Calculated results with some random noise added

With approximate HSE06, we obtain for N_O–F_O in HfO2 (Pca2_1) a binding energy (positive if they attract) (F_O(+1) + N_O(+1) → F_O–N_O(+2)) of 0.07 eV.